Machine-learning estimates, not calculations

According to ML-predicted HSE06, Pt on Ge's site next to Sn on Ge's site in diamond-cubic Ge in Fd-3m has a binding energy of the +1 complex of 0.14 eV.
At the estimated HSE06 level, Pd on the Si sublattice with an extra N atom between lattice sites as its nearest neighbour in silicon shows a stabilization energy of the pair in Pd_Si(0) + N_i(0) → Pd_Si–N_i(0) of 1.4 eV.
At the ML-predicted HSE06 level, Lu at a Hf site next to a Fe_i interstitial in monoclinic HfO2 shows a binding energy of the -1 complex of 0.16 eV.
At the ML-estimated HSE06 level, B on the C sublattice as a nearest neighbour of one Fe atom in an interstitial position in diamond (remark: shallow levels aren't counted) shows a transition level for 0/-1 relative to the VBM of 4.83 eV.
At the ML-HSE06 level, Zr(i) in the +2 charge state in zinc-blende AlAs shows a migration barrier of 1.81 eV.
At the estimated HSE06 level, Ga on O's site next to Sr on Ga's site in InGaZnO4 in P2/m (an ordered alloy) shows a neutral binding energy of 2.78 eV.
According to ML-HSE06, substitutional Ge on the Al sublattice next to a P atom occupying a N site in wurtzite AlN has a reaction energy gain for Ge_Al(+1) + P_N(+1) → Ge_Al–P_N(+2) of -0.26 eV.
At the estimated HSE06 level, a Ti_Si substitution paired with a Na_i interstitial in 4H-SiC (remark: shallow levels aren't counted) shows a position of the +1/0 level above the VBM of 2.44 eV.
At the ML-predicted HSE06 level, an O_i interstitial beside a La_Zn substitution in zinc-blende ZnS shows a binding energy (positive if they attract) (between neutral defects) of 0.87 eV.
According to ML-r2SCAN, N migration by the interstitial mechanism in SnO2 in P42/mnm (rutile, charge +5) has an activation energy for migration of 1.08 eV.
According to ML-predicted HSE06, Si on Y's site next to Zn on Y's site in cubic Y2O3 in Ia-3 has a binding energy, neutral complex from neutral partners of 4.7 eV.
At the ML-estimated HSE06 level, the O vacancy and an interstitial Li atom side by side in monoclinic ZrO2 (remark: shallow levels aren't counted) shows a location of ε(0/-1) above the valence band edge of 5.04 eV.
At the ML-predicted HSE06 level, Na in place of one Mg atom next to interstitial Mn in rock-salt MgO shows an association energy for Na_Mg(-1) + Mn_i(+4) → Na_Mg–Mn_i(+3) of 1.99 eV.
At the surrogate HSE06 level, Na on Al's site next to Re on Al's site in rhombohedral perovskite LaAlO3 (remark: shallow levels aren't counted) shows a +2/+1 charge-state transition energy above the VBM of 2.22 eV.
At the surrogate HSE06 level, Hf replacing a Ga atom next to a Be_i interstitial in β-Ga2O3 (remark: shallow levels aren't counted) shows a thermodynamic charge transition level (+3/+1) from the valence band of 3.61 eV.
At the surrogate HSE06 level, Al on In's site next to interstitial Ni in zinc-blende InP shows a binding energy evaluated at mid-gap of 0.13 eV.
According to ML-HSE06, the Co interstitial as a nearest neighbour of Ga on the Si sublattice in zinc-blende SiGe in F-43m (an ordered alloy) has a binding energy (positive if they attract) (between neutral defects) of 1.44 eV.
According to ML-predicted HSE06, the 1NN complex of the Al-on-Si substitution with Na occupying one Hf site in hafnon, HfSiO4 has a Fermi-level-dependent binding energy at mid-gap of -1.18 eV.
At the ML-predicted r2SCAN level, the -1 state of Nb_Y + V_Y complex in YOF (rhombohedral) shows a migration barrier of 3.46 eV.
At the ML-HSE06 level, As on Al's site next to F on O's site in alpha-Al2O3 in R-3c (remark: shallow levels aren't counted) shows a +3/+2 level, VBM-referenced of 3 eV.
According to ML-predicted HSE06, the nearest-neighbour configuration of one P atom in place of a host Ga atom and an extra Na atom between lattice sites in zinc-blende GaP has a binding energy of the pair in charge state -1 of 1.35 eV.
According to surrogate DFT-HSE06, a substitutional B impurity at the Si site paired with vanadium at an interstitial site in beta-Si3N4 has a pairing energy (isolated defects minus complex) for neutral pair from neutral constituents of 4.38 eV.
At the ML-predicted HSE06 level, mobile interstitial Fe in charge state +2 in wurtzite ZnO shows a migration barrier of 0.83 eV.
At the ML-estimated HSE06 level, an As atom occupying a Ga site paired with Nb on the Ga site in zinc-blende GaAs (remark: shallow levels aren't counted) shows a ε(+1/0) referenced to the valence band edge of 0.79 eV.
At the surrogate r2SCAN level, In atom at an interstitial site, q = +1 in CaF2 (fluorite-type) shows a migration energy of 1.24 eV.
At the ML-predicted r2SCAN level, Li_Ga bound to a nearest-neighbour Ga vacancy in the -5 charge state in GaN in P63mc (wurtzite) shows a hopping barrier for long-range diffusion of 1.87 eV.
According to ML-HSE06, a F atom at an interstitial site beside a Sn atom occupying a B site in BN in F-43m has a binding energy (positive if they attract) (Sn_B(+1) + F_i(-1) → Sn_B–F_i(0)) of 1.59 eV.
According to ML-estimated r2SCAN, Si-site Sn with an adjacent Si vacancy in CoSi2 in Fm-3m (fluorite-type) has a migration barrier of 2.11 eV.
At the surrogate HSE06 level, La on the Sr site beside As substituting for O in tetragonal SrTiO3 (remark: shallow levels aren't counted) shows a location of ε(+6/+4) above the valence band edge of 1.42 eV.
At the ML-predicted HSE06 level, the S_Se-Ni_i pair in 2H-WSe2 shows a binding energy (positive if they attract) (Fermi level at mid-gap) of -0.04 eV.
According to ML-predicted HSE06, Ga on Sb's site next to interstitial Li in zinc-blende GaSb in F-43m has a binding energy (positive if they attract) (Ga_Sb(-2) + Li_i(+1) → Ga_Sb–Li_i(-1)) of 0.67 eV.
At the surrogate HSE06 level, a complex of C replacing a Ge atom and Mg on the Ge site in rutile GeO2 shows a binding energy with the Fermi level at the conduction band's bottom of 0.59 eV.